These calculated values have been blurred a little, so none is exact

A vacancy of O next to a vacancy of Si in α-quartz SiO2 (P3221) was studied in approximate HSE, where its E_bind for V_{O} (q = 0) + V_{Si} (q = -1) → (V_{O}–V_{Si}) (q = -1) (energy released on pairing) equals 5.12 eV.
Within approximate HSE, La replacing Zr complexed with Ti replacing Zr (La_{Zr}–Ti_{Zr}) in monoclinic ZrO2 is found to have an E_bind for neutral defects (energy released on pairing) of 0.35 eV.